Estimates for ideal, clean interfaces

| crystal | method | remark | work of separation [J/m²] |
|---|---|---|---|
| P6/mmm BaAg5(0001) on Pbcn V2C(110) | estimated r²SCAN+rVV10 | - | 2.8 |
| In<sub>2</sub>S<sub>3</sub>(001) (I4<sub>1</sub>/amd)/Rb<sub>3</sub>AuO(100) (Pm-3m) interface | estimated r²SCAN+rVV10 | - | 0.8 |
| Pt(100) (Fm-3m)/Sb<sub>2</sub>S<sub>3</sub>(100) (Pnma) interface | estimated r²SCAN+rVV10 | this method failed a lab check: work of separation | 2 |
| HfTe<sub>3</sub>(001) (P2<sub>1</sub>/m)/Mo<sub>3</sub>Si(110) (Pm-3n) interface | estimated r²SCAN+rVV10 | - | 2.7 |
| Nb<sub>2</sub>AlC(0001) (P6<sub>3</sub>/mmc)/GaN(0001)A (P6<sub>3</sub>mc) interface | estimated r²SCAN+rVV10 | this method failed a lab check: work of separation | 4.6 |
| NiAl(110) (Pm-3m)/TaNi<sub>3</sub>(001) (Pmmn) interface | estimated r²SCAN+rVV10 | - | 4 |
| HfB<sub>2</sub>(10-11) (P6/mmm)/HfRu(110) (Pm-3m) interface | estimated r²SCAN+rVV10 | - | 4.8 |
| Ni<sub>2</sub>In<sub>3</sub>(10-10) (P-3m1)/TiGe<sub>2</sub>(010) (Fddd) interface | estimated r²SCAN+rVV10 | - | 2.4 |